These calculated values have been blurred a little, so none is exact.

We report the approximate r2SCAN binding energy (positive if they attract) (N_O(+1) + S_O(+4) → N_O–S_O(+5)) for N on O's site next to S on O's site in beta-Ga2O3 (C2/m) (remark: N_O–S_O(+5) may not be converged; the host may rearrange around N_O–S_O(+5); S_O(+4) may not be converged; the host may rearrange around S_O(+4)) as 1.1 eV.
Q: What is the approximate HSE06 binding energy (positive if they attract) (Fermi level at the host's own trapped hole's level) for Y on Ca's site next to Y on Ca's site in CaF2 (Fm-3m)? A: about -0.52 eV.
Evaluating the binding energy (positive if they attract) (Fermi level at the valence band's top) for the B–C complex (B(Si)–C(N)) in sinoite (disilicon dinitride oxide) (remark: B_Si–C_N(+2) has rearranged away from the named sites; the host may rearrange around B_Si–C_N(+2); B_Si–C_N can rearrange into a lower defect) with approximate HSE06 gives 1.8 eV.
With approximate r2SCAN, the binding energy (positive if they attract) (Si_Ga(+1) + Si_Ga(+1) → Si_Ga–Si_Ga(+2)) for the Si–Si complex (Si(Ga)–Si(Ga)) in zinc-blende gallium arsenide is -0.4 eV.
[approximate HSE06] The binding energy (positive if they attract) (As_N(0) + Mn_Ga(0) → As_N–Mn_Ga(0)) for the As–Mn complex (As(N)–Mn(Ga)) in wurtzite gallium nitride is about 0.95 eV.
For Si on Ga's site next to a vacancy of In in InGaZnO4 (P2/m, an ordered alloy) (remark: Si_Ga–v_In can rearrange into a lower defect), we find the approximate PBE0 binding energy (positive if they attract) (Si_Ga(+1) + v_In(-2) → Si_Ga–v_In(-1)) to be 0.94 eV.
Note that the approximate PBE0 binding energy (positive if they attract) (S_N(+1) + Si_Al(+1) → S_N–Si_Al(+2)) for the S–Si complex (S(N)–Si(Al)) in wurtzite aluminum nitride is about -0.8 eV.
As for Ga on As's site next to Ga on As's site in zinc-blende GaAs (F-43m), the binding energy (positive if they attract) (Ga_As(0) + Ga_As(0) → Ga_As–Ga_As(0)) with approximate r2SCAN comes out at 0.3 eV.
For the W–H complex (W(Hf)–Hᵢ) in monoclinic hafnium oxide, approximate r2SCAN gives the binding energy (positive if they attract) (W_Hf(0) + H_i(+1) → W_Hf–H_i(+1)) as 0.3 eV.
This section concerns In on Zn's site next to interstitial H in wurtzite ZnO (P63mc), whose binding energy (positive if they attract) (In_Zn(+1) + H_i(+1) + 2 e⁻ → In_Zn–H_i(0)) in approximate HSE06 is about 0.12 eV.
Approximate HSE06 | the C–H complex (C(Al)–Hᵢ) in alpha-alumina (remark: C_Al–H_i(+2) may not be converged) | binding energy (positive if they attract) (C_Al(+1) + H_i(+1) → C_Al–H_i(+2)) | about 1.68 eV
We report the approximate HSE06 binding energy (positive if they attract) (Fermi level at the conduction band's bottom) for the Ge–Sc complex (Ge(Ga)–Sc(Ga)) in wurtzite gallium nitride (P6₃mc) as -0.10 eV.
At the approximate HSE06 level, the binding energy (positive if they attract) (C_O(+3) + W_Hf(+1) → C_O–W_Hf(+4)) for the C–W complex (C(O)–W(Hf)) in monoclinic hafnium oxide (P2₁/c) (remark: the host may rearrange around C_O–W_Hf(+4); C_O–W_Hf can rearrange into a lower defect) is 0.56 eV.
In the approximate HSE06 description of the Al–Cl complex (Al(Si)–Cl(C)) in 4H-silicon carbide, the binding energy (positive if they attract) (Fermi level at the conduction band's bottom) is 0.83 eV.
